Estimated by a model fitted to DFT

* rhombohedral SrSn₂As₂(0001) on a cubic ZrO₂(111) substrate: surrogate r2SCAN+rVV10 (remark: this method failed a lab check: work of separation) separation work 0.31 J/m²
* Fm-3m YB12(110) on P63/mmc TiSe(10-10): surrogate r2SCAN+rVV10 separation work 2.26 J/m²
* perovskite GdScO₃(001) on an orthorhombic CaZrO₃(001) substrate: surrogate r2SCAN+rVV10 separation work 3.25 J/m²
* I4/mmm In(001) on P4/mmm TiAl(110): surrogate r2SCAN+rVV10 separation work 2 J/m²
* cubic HfW₂(100) on an AuCu3-type TmIn₃(100) substrate: surrogate r2SCAN+rVV10 separation work 3.56 J/m²
* orthorhombic NbB(010) on a hexagonal Mg(0001) substrate: surrogate r2SCAN+rVV10 separation work 2.78 J/m²
* hexagonal LiO(101̄2) on a half-Heusler DyNiSb(110) substrate: surrogate r2SCAN+rVV10 separation work 3.45 J/m²
* CsCl-type TmTl(110) on a rhombohedral LaAlO₃(112̄0) substrate: surrogate r2SCAN+rVV10 (remark: this method failed a lab check: work of separation) separation work 2.02 J/m²
* hexagonal LaCu₂(0001) on a cubic TaC(100) substrate: surrogate r2SCAN+rVV10 separation work 2.33 J/m²
* cubic PtSn₂(110) on a body-centered tetragonal In(110) substrate: surrogate r2SCAN+rVV10 separation work 1.2 J/m²
* bcc K(100) on a cubic GeTe(100) substrate: surrogate r2SCAN+rVV10 (remark: this method failed a lab check: work of separation) separation work 0.64 J/m²
* R3c BiFeO3(11-20) on Ia-3 La2O3(110): surrogate r2SCAN+rVV10 separation work 1.65 J/m²
* orthorhombic Cu₃Ge(100) on a cubic LuMg(110) substrate: surrogate r2SCAN+rVV10 separation work 2.81 J/m²
* Pm-3m CoGa(110) on P-42m AgIn5Se8(001): surrogate r2SCAN+rVV10 (remark: this method failed a lab check: work of separation) separation work 0.75 J/m²
* Pm-3m LaZn(100) on Cmcm TiSi2(010): surrogate r2SCAN+rVV10 separation work 2.93 J/m²
* I4/mmm In(101) on P4/mmm CoPt(001): surrogate r2SCAN+rVV10 separation work 3.05 J/m²
* rhombohedral HgIn(011̄2) on a cubic NiAl(110) substrate: surrogate r2SCAN+rVV10 separation work 1.67 J/m²
* tetragonal V₅Si₃(110) on a hexagonal YB₂(112̄0) substrate: surrogate r2SCAN+rVV10 separation work 3.45 J/m²
* orthorhombic TiGe₂(111) on a cubic Li₂Te(111) substrate: surrogate r2SCAN+rVV10 (remark: this method failed a lab check: work of separation) separation work 0.44 J/m²
* AlB2-type ThNi₂(101̄0) on a half-Heusler NbFeSb(110) substrate: surrogate r2SCAN+rVV10 (remark: this method failed a lab check: work of separation) separation work 3.7 J/m²
* orthorhombic Co₂Si(101) on a cubic YMg(110) substrate: surrogate r2SCAN+rVV10 separation work 3.48 J/m²
* P63/mmc RhTe(10-10) on Fm-3m YSe(100): surrogate r2SCAN+rVV10 separation work 1.28 J/m²
* bcc Li(111) on a cubic CsAu(110) substrate: surrogate r2SCAN+rVV10 (remark: this method failed a lab check: work of separation) separation work 0.77 J/m²
* P4/mcc TaTe4(100) on Pm-3m Ca3SnO(110): surrogate r2SCAN+rVV10 (remark: this method failed a lab check: work of separation) separation work 1.1 J/m²
* orthorhombic VB(010) on a tetragonal V₅Si₃(100) substrate: surrogate r2SCAN+rVV10 separation work 5.28 J/m²
* tetragonal CuAu(110) on a monoclinic Ni₃Sn₄(201̄) substrate: surrogate r2SCAN+rVV10 separation work 2.23 J/m²
* Ag(001)/Mo-terminated MoB₂(0001) interface: surrogate r2SCAN+rVV10 (remark: this method has passed no lab check, and failed one on pairs that react) ideal work of separation (W_sep) 2.94 J/m²
* 1T'-MoTe₂(001) on a cubic InAs(110) substrate: surrogate r2SCAN+rVV10 (remark: this method failed a lab check: work of separation) separation work 0.25 J/m²
* CsCl-type NdHg(111) on a rhombohedral Bi(011̄2) substrate: surrogate r2SCAN+rVV10 separation work 1.54 J/m²
* Fm-3m CaSe(100) on F-43m InSb(100): surrogate r2SCAN+rVV10 separation work 0.39 J/m²
* cubic Ba₂MgWO₆(110) on a cubic TiNiSn(110) substrate: surrogate r2SCAN+rVV10 separation work 1.58 J/m²
* cubic TbNiSb(100) on a cubic CdTe(100) substrate: surrogate r2SCAN+rVV10 separation work 1.25 J/m²